# Surrogate-model predictions for known or invented materials (not simulated directly)

We ran ML-r2SCAN+rVV10 on Bi3NaO5 (space group C2/c, monoclinic) and found that its E_form is -1.41 eV/atom. When GaO6Sc3 (space group Cmc2_1, orthorhombic) is calculated with ML-r2SCANh, the ε(0) is 17.0. We ran ML-r2SCAN+rVV10 on (ZrO2)0.719(HfO2)0.24(La2O3)0.042 glass (remark: a learned potential made the glass) and found that its per-atom formation energy is -3.70 eV/atom. When the AgTa0.75Nb0.25O3/LaAl0.25Sc0.75O3 interface, coherently strained to (001)-oriented Sr0.5Pb0.5Hf0.5Ti0.5O3 is calculated with an ML model of a dielectric-dependent hybrid + SOC (remark: this method failed a lab check), the barrier height for holes going from the first layer to the second layer is 0.67 eV. When Os(0001) deposited on C(0001) (graphite type) is calculated with ML-r2SCAN+rVV10 (remark: this method failed a lab check), the work of separation (WoS) is 0.62 J/m². We ran ML-HSE06 on a learned potential's paths on lutetium vacancy (v(Lu)) diffusion in LuNbO4 (space group C2/c, monoclinic) (ion charge: 3, path: the easiest) and found that its migration barrier is 3.11 eV. When Bi7O28Si8Ta (space group Amm2, orthorhombic) is calculated with ML-HSE06, the estimated E_gap is 1.18 eV. We ran ML-r2SCAN+rVV10 on a Nb3Sn(111)/CdF2(111) stack (remark: this method failed a lab check) and found that its work of interfacial separation is 1.91 J/m². When CsRbSb2P4S12 (space group P21) is calculated with ML-HSE06, the estimated E_gap is 3.07 eV. We ran ML-PBEsol on In2SnO (space group Cmc21) and found that its shear modulus μ is 13.9 GPa. We ran ML-r2SCAN with HSE06's shift on Si0.61Al0.35B0.04O0.401N0.936 glass (remark: a learned potential made the glass; this method failed a lab check) and found that its estimated Eg (Tauc) is 4.78 eV. When GaLi5O14Rh3Sc3 (space group Pc, monoclinic) is calculated with ML-r2SCAN, the hole effective mass mh* is 5.8 m_e. We ran ML-r2SCAN+rVV10 on CaCl6Ru (space group C2/m, monoclinic) (T = 300 K) and found that its monoisotopic lattice thermal conductivity is 1.35 W/m-K. When Cu6LaP2 (111) (space group P4/mmm, tetragonal) is calculated with ML-r2SCAN, the r²SCAN adsorption energy of F is -1.61 eV. We ran ML-r2SCAN on SrPd6Ge4 (space group I-42m) and found that its E_form is -0.55 eV/atom. We ran ML-r2SCAN on Ga3Ge2PdSr3 (space group P-62m, hexagonal) and found that its Drude plasma energy ħΩ_p is 3.30 eV. We ran ML-DD-RSH-CAM on an aluminum-on-strontium antisite defect in Al5Be9Cu3O19Sr (space group Cc, monoclinic) (remark: further charges may be stable) and found that its charge-state transition level (0/-) referenced to the VBM is 4.41 eV. We ran ML-r2SCAN on CdGeRb2Te4 (space group P1, triclinic) and found that its estimated E_gap is 1.24 eV. We ran ML-r2SCAN on La2O10Pb4Se (space group P2_1/c, monoclinic) and found that its conduction-band effective mass is 1.02 m_e. We ran ML-r2SCAN on PrZn3 (space group Fm-3m, cubic) and found that its room-temperature resistivity is 25.3 uOhm cm. We ran ML-r2SCAN on Hf2N2S (10-10) (space group P6_3/mmc, hexagonal) and found that its valence band maximum below the vacuum level is 5.71 eV. We ran ML-r2SCAN on spinel Cd2GeO4 (100) and found that its valence band maximum below the vacuum level is 6.79 eV. When LaMo4NO15Pb3 (100) (space group P-1, triclinic) is calculated with ML-r2SCAN+rVV10, the valence band maximum below the vacuum level is 6.54 eV. We ran ML-r2SCAN on As2GaY (space group Pmc2_1, orthorhombic) and found that its r2SCAN electronic dielectric constant is 13.4. We ran ML-r2SCAN on amorphous Zr41Mn34Si25 (remark: a learned potential made the glass) and found that its per-atom formation energy is -0.29 eV/atom. When (SiO2)0.73(WO3)0.21(ZrO2)0.06 glass is calculated with ML-r2SCAN+rVV10 (remark: a learned potential made the glass), the per-atom formation energy is -2.77 eV/atom. We ran ML-r2SCAN on Cs2F6KNa3 (space group C2/m, monoclinic) and found that its conduction-band effective mass is 0.49 m_e. We ran ML-r2SCAN+rVV10 on (Ta2O5)0.413(TiO2)0.413(Lu2O3)0.175 glass (remark: a learned potential made the glass) and found that its per-atom formation energy is -3.26 eV/atom. We ran ML-r2SCAN, from the Fermi surface on Co4Fe3Si (space group I4/mmm, tetragonal) and found that its average Drude plasma frequency is 5.69 eV. When B(i) migration in K2B12F12·2H2O (space group P2_1/c, monoclinic) (ion charge: 1, path: the easiest) is calculated with ML-HSE06 on a learned potential's paths, the migration barrier is 0.81 eV. When (GeO2)0.901(Y2O3)0.066(La2O3)0.033 glass is calculated with ML-r2SCAN (remark: a learned potential made the glass), the estimated gap with tail states is 3.65 eV. When the (10-1) surface of YMgCo2 (space group P2/m) is calculated with an ML model of the study of adsorption in HSE06 (starting from r2SCAN's structures), the E_ads(H) from HSE06 is -0.73 eV.